{"formula": "tetragonal LaRu2B2 (001)", "sg": "No. 139", "xc": "an ML model of the study of adsorption in HSE06+D4 (starting from r2SCAN's structures)", "energy change on hydrogen adsorption using the HSE06 hybrid functional with Grimme's D4 dispersion [eV]": -0.67}
{"formula": "tetragonal Hf2V2In2FeCu (001)", "sg": "No. 123", "xc": "ML-r²SCAN", "r²SCAN ΔE_ads(S) [eV]": -3.19}
{"formula": "orthorhombic HfMn4WN2 (012)", "sg": "No. 70", "xc": "ML-RPBE", "RPBE-calculated oxygen adsorption energy ΔE_O* [eV]": -1.81}
{"formula": "orthorhombic TiNi4Mo3 (102)", "sg": "No. 47", "xc": "an ML model of the study of adsorption in HSE06+D4 (starting from r2SCAN's structures)", "energy change on sulfur adsorption using the HSE06 hybrid functional with Grimme's D4 dispersion [eV]": -3.22}